Estimated by a model fitted to DFT

| crystal | method | remark | work of separation [J/m²] |
|---|---|---|---|
| antiperovskite Ti3AlN (110) grown on orthorhombic KNbO3 (100) | ML-estimated r2SCAN+rVV10 | this method failed a lab check: work of separation | 1.03 |
| rhombohedral PdCoO2 (01-15) grown on tetragonal Pt3Ge (101) | ML-estimated r2SCAN+rVV10 | - | 2.58 |
| bcc K (100) grown on tetragonal Ca2ZnN2 (001) | ML-estimated r2SCAN+rVV10 | this method failed a lab check: work of separation | 0.39 |
| Fd-3m Bi2Ir2O7(111) on P63/mmc Ru(0001) | ML-estimated r2SCAN+rVV10 | - | 3.08 |
| Ni (001) on VB (111) (CrB structure) | ML-estimated r2SCAN+rVV10 | this method has passed no lab check, and failed one on pairs that react | 4.86 |
| fcc Pd (111) grown on 4H-CdBr2 (0001) [4H polytype] | ML-estimated r2SCAN+rVV10 | this method failed a lab check: work of separation | 0.5 |
| Fm-3m Rh(100) on P63/mmc ZrNi3(0001) | ML-estimated r2SCAN+rVV10 | - | 4.92 |
| Pnma Sr3GeO(100) on P41212 SiO2(100) | ML-estimated r2SCAN+rVV10 | - | 3.23 |
| P63mc CdBr2(0001) on Fd-3m Ge(111) | ML-estimated r2SCAN+rVV10 | - | 0.35 |
| tetragonal Ta2Se (001) grown on tetragonal Ti5Si4 (101) | ML-estimated r2SCAN+rVV10 | - | 1.09 |
| I4/m Zr5Te4(100) on Pm-3m PbTiO3(110) | ML-estimated r2SCAN+rVV10 | this method failed a lab check: work of separation | 1.25 |
| cubic MgAu (111) grown on tetragonal W2B (001) | ML-estimated r2SCAN+rVV10 | - | 3.02 |
| orthorhombic K2PtS2 (011) grown on wurtz-stannite Cu2ZnSiS4 (010) | ML-estimated r2SCAN+rVV10 | - | 0.46 |
| Pt3Sn (111) on MoSi2 (001) (molybdenum disilicide structure) | ML-estimated r2SCAN+rVV10 | this method has passed no lab check, and failed one on pairs that react | 3.56 |
| orthorhombic Ir3Si4 (100) grown on tetragonal MgSiAs2 (100) | ML-estimated r2SCAN+rVV10 | this method failed a lab check: work of separation | 2.34 |
| Ga(010) on MoN(10−11) (δ-MoN structure) | ML-estimated r2SCAN+rVV10 | this method has passed no lab check, and failed one on pairs that react | 2.47 |